Estimates, from a fitted model

ML-estimated bandgap [eV]
EuSm2O4, 2.42
Cu0.96Fe0.04O, 1.49
Ba2CuAs3, 0.60
CuSbPbS1.4Se1.6, 1.03
CuInSe1.86S0.14, 0.99
PbTe0.55Se0.35S0.06O0.04, 0.34
CsCeO3, 3.36
BeGeAs2, 1.44